Wherever a method is named below, the value is a machine-learned estimate of what it would give, not a calculation or measurement. Some random noise has been added.

For the barium(110)/rock salt-structured magnesium oxide (001) stack with N at 1/3 monolayer coverage between the layers (remark: not checked against measurements), we find the surrogate r2SCAN relaxed adhesion energy (work per area to split the interface, minimized over which surface keeps the impurity) to be about 0.1 J/m².
Entry for a layer of tungsten(110) on a substrate of C-terminated ζ-Fe2N-structured ditungsten carbide (110) with S at an areal density of 5.6 nm^-2 sandwiched between them (remark: this method has passed no lab check, and failed one on pairs that react): surrogate r2SCAN+rVV10 relaxed work of adhesion = about 1.1 J/m².
Within the surrogate r2SCAN+rVV10 approximation, the work of separation after relaxation for thallium(0001) on ζ-Fe2N-structured ditungsten carbide (101) with 1.2e15 atoms/cm² of Ti trapped beneath the film (remark: this method has passed no lab check, and failed one on pairs that react) takes the value about 2.4 J/m².
Surrogate r2SCAN+rVV10 relaxed interfacial work of separation for rhodium(111) in contact with lithium niobate-structured lithium tantalate (10-10) across an interface containing an amount of H equivalent to 1/2 ML (remark: this method failed a lab check: a work of adhesion's change between two substrates): 1.0 J/m².
The surrogate r2SCAN+rVV10 value of the relaxed adhesion energy (work per area to split the interface, minimized over which surface keeps the impurity) for the interface between iridium(001) and lithium metasilicate-structured lithium metasilicate (100) containing 9.4 atoms of O per square nanometre (remark: this method failed a lab check: a work of adhesion's change between two substrates) is 0.79 J/m².
Evaluating the relaxed separation work for rock salt-structured titanium nitride (110) coated with niobium(110), with 4.5 Cl atoms per square nanometre at the boundary (remark: this method has passed no lab check, and failed one on pairs that react) with surrogate r2SCAN+rVV10 gives 1.30 J/m².
The surrogate r2SCAN+rVV10 data give the film-substrate work of separation (including relaxation, with the impurity remaining on the surface where it is more stable) for an overlayer of tin(100) on rhombohedral trifluoride-structured aluminum fluoride (01-12) with 1.10 ML of H at the buried interface (remark: this method failed a lab check: a work of adhesion's change between two substrates) as 0.32 J/m².
In the case of niobium(110) deposited over a sheet density of 5.5e14 B atoms per cm² on rutile-structured tin dioxide (100) (remark: this method failed a lab check: a work of adhesion's change between two substrates), the work of separation from surrogate r2SCAN+rVV10 is about 2.6 J/m².
When a film of platinum(111) on fluorite-structured ceria(111) with N at a dose of 6.7e14 cm^-2 at the interface (remark: this method failed a lab check: a work of adhesion's change between two substrates) is treated with surrogate r2SCAN+rVV10, the relaxed work of adhesion is 0.83 J/m².
In the case of tantalum(110) deposited over S impurities at 1.3e15 cm⁻² on Mn5Si3-structured pentatitanium trisilicide (10-10) (remark: not checked against measurements), the interfacial work of separation from surrogate r2SCAN is 2.3 J/m².
Our surrogate r2SCAN estimate of the work of adhesion (energy per area to part the interface into relaxed surfaces, leaving the impurity where the energy is lower) for the cadmium(0001)/B-terminated aluminium diboride-structured zirconium diboride (0001) stack with F at an areal density of 11.5 nm^-2 between the layers (remark: not checked against measurements) is 1.0 J/m².
Within the surrogate r2SCAN approximation, the relaxed work of separation (impurity left on the energetically preferred surface) for Ta-terminated aluminium diboride-structured tantalum diboride (0001) coated with bismuth(0001), with C at 5.7 atoms per nm² at the boundary (remark: not checked against measurements) takes the value 1.18 J/m².
The value we adopt for the surrogate r2SCAN relaxed adhesion energy (work per area to split the interface, minimized over which surface keeps the impurity) of the gold(111)/bixbyite-structured scandium oxide (110) stack with 4.4 Cl atoms per square nanometre between the layers (remark: not checked against measurements) is 0.3 J/m².
Surrogate r2SCAN puts the impurity-modified work of separation for the chromium(110)/matlockite-structured lanthanum oxybromide (001) junction incorporating 8.7e14 C atoms per square centimetre (remark: not checked against measurements) at 0.1 J/m².
